amorphous niobium titanium silicon oxide (Ti/(Nb+Ti+Si) = 0.33, Si/(Nb+Ti+Si) = 0.22) by ML-r²SCAN+rVV10 (remark: a learned potential made the glass) => mass density ρm 3.7 g/cm^3